Estimates, from a fitted model

Columns: ML-estimated thermal conductivity [W/(m K)]; ML-estimated formation enthalpy per atom [eV per atom]; ML-estimated Debye temperature [kelvin]; ML-estimated atomic volume [Å³]
K4Ti5O12, 3.09, -3.01, 473, 13.9
Ba3CF7InO3 (Cmcm, No. 63), 1.15, -3.26, 261, 15.7
Zn2Sn2Sb3P, 2.25, -0.15, 252, 28
NaH2CNCl3O4 (P21/c), 1.15, -0.74, 226, 15.5
GaSb2, 4.43, -0.14, 236, 28
Zr1.12Ir0.98Si0.873B0.027, 7.4, -1.11, 352, 16.1
AgRb0.9Cs0.1Cl2, 0.416, -1.45, 157, 28
Pb0.23Sn0.77Se, 0.83, -0.45, 195, 27
Fe2NiS4, 3.86, -0.53, 370, 15.7
iodine pentachloride (ICl5), 0.73, -0.32, 141, 30
LiCdBi, 2.51, -0.31, 186, 26
SrTaS2N, 2.30, -1.60, 316, 18.8
B2PN, 86, -0.72, 1154, 9.1
HoAlNi, 16.0, -0.60, 294, 18.0
MgGa1.95Bi0.05O4, 9.6, -2.53, 595, 10.3
NiSe0.42Te0.58, 12.9, -0.29, 254, 17.2
NiBr, 10.9, -0.46, 177, 21
Sc0.19Yb1.81Si2O7, 4.22, -3.49, 499, 12.4
Be2.88In0.12As2 (I41/acd, No. 142), 8.8, -0.27, 446, 14.8
Tl9ScS6, 0.495, -0.61, 128, 27
Cd0.8Sr0.2F2, 1.54, -2.79, 320, 13.5
NdY3Sb4, 8.7, -1.29, 260, 30
CuAgO, 2.58, -0.40, 160, 14.7
Ca0.48Sr0.52F2, 4.35, -4.24, 418, 14.9
YbAsS4, 2.02, -0.92, 232, 23
CaTi3O7, 2.24, -3.34, 592, 11.6
ScAlSb, 25.3, -0.72, 334, 22
Cu3NbS3.79Se0.21, 3.46, -0.71, 289, 20
DyNi5Sn, 16.9, -0.38, 326, 14.3
Cd2Si, 7.4, 0.02, 273, 22
Eu0.79Ba0.21O, 1.86, -3.13, 325, 17.8
Sc3Ni3Sb4, 4.50, -0.88, 352, 19.0